{"formula": "B2Mn2Ge3", "sg": "Cmcm", "case": "(010) surface", "xc": "an ML model of the study of adsorption in HSE06+D4 (starting from r2SCAN's structures)", "CO adsorption energy (HSE06+D4) [eV]": -0.79}
{"formula": "Sc4Sn3O12", "sg": "P1", "case": "tin-on-scandium antisite defect (SnSc)", "xc": "ML-DD-RSH-CAM", "remark": "further charges may be stable", "(+/0) CTL above the VBM [eV]": 5.46}
{"formula": "SiGe(110) [F-43m] on top of Cu2HgSiS4(010) [Pmn21]", "xc": "ML-r2SCAN+rVV10", "remark": "this method failed a lab check", "work of interfacial separation [J/m2]": 0.98}
{"formula": "CdInP2", "sg": "P-4m2", "xc": "ML-PBEsol", "E_form [eV atom⁻¹]": -0.03}
{"formula": "Ag2MnSnS4", "sg": "I-4", "xc": "ML-r2SCAN", "electron effective mass m* [m₀]": 0.223}
{"formula": "Ba2LuFeO6", "sg": "Fm-3m", "case": "vacancy-mediated iron self-diffusion, ion charge: 2, path: the easiest", "xc": "ML-r2SCAN on a learned potential's paths", "Em [eV]": 3.06}
{"formula": "Be3As2P2Se3", "sg": "P31", "xc": "ML-r2SCAN+rVV10", "bulk modulus B0 [GPa]": 70}
{"formula": "a-Si27.8Sc7Al1.8O52.6N10.8", "xc": "ML-HSE06", "remark": "a learned potential made the glass", "estimated electronic band gap taking tail states into account [eV]": 4.63}